Machine-learning estimates for materials that may not exist (not first-principles results).

We ran ML-DFT-r2SCAN on Ba3Mg6SiB3N10 [P-1] and found that its modulus of elasticity is 107 GPa.